Surrogate-model predictions

Q: What does ML-hybrid DFT (HSE06) give for the Re-Ta pair (Re_Mo–Ta_Mo) in 2H-molybdenum disulfide [P6_3/mmc, no. 194]?
A: The pair binding energy for Fermi level at the conduction band minimum (isolated defects minus complex) is -0.06 eV.

Q: What does ML-predicted hybrid DFT (HSE06) give for the Si-vacancy pair (Si_Ga–V_N) in wurtzite gallium nitride?
A: The pair binding energy for Si_Ga⁺¹ + V_N⁰ -> (Si_Ga–V_N)⁺¹ (isolated defects minus complex) is -0.27 eV.

Task: estimate the surrogate hybrid DFT (HSE06) result for the Si-Fe pair (Si_C–Fe_i) in diamond (carbon).
Answer: pair binding energy for Si_C⁰ + Fe_i⁻¹ -> (Si_C–Fe_i)⁻¹ (isolated defects minus complex) 0.77 eV

Task: estimate the ML-predicted hybrid DFT (HSE06) result for the Si-Sr pair (Si_O–Sr_Ti) in rutile titanium dioxide.
Answer: pair binding energy for Si_O⁰ + Sr_Ti⁻² -> (Si_O–Sr_Ti)⁻² (isolated defects minus complex) 0.18 eV

Task: estimate the estimated hybrid DFT (HSE06) result for As on O's site next to a vacancy of Al in theta-Al2O3 [C2/m].
Answer: pair binding energy for As_O⁺² + V_Al⁰ -> (As_O–V_Al)⁺² (isolated defects minus complex) 7.51 eV

Task: estimate the estimated hybrid DFT (HSE06) result for the Se-Ti pair (Se_O–Ti_In) in IGZO (InGaZnO4) [P2/m, no. 10] (ordered mixed crystal).
Answer: pair binding energy for Se_O⁰ + Ti_In⁺¹ -> (Se_O–Ti_In)⁺¹ (isolated defects minus complex) 0.04 eV

Q: What does ML-predicted hybrid DFT (HSE06) give for the Li-Ti pair (Li_Hf–Ti_Hf) in monoclinic hafnium oxide [P2_1/c, no. 14]?
A: The pair binding energy for Li_Hf⁰ + Ti_Hf⁰ -> (Li_Hf–Ti_Hf)⁰ (isolated defects minus complex) is 0.33 eV.

Q: What does ML-hybrid DFT (HSE06) give for the Ba-Hf pair (Ba_Ge–Hf_Ge) in α-quartz germanium dioxide [P3_121, no. 152]?
A: The pair binding energy for neutral defects (isolated defects minus complex) is 0.94 eV.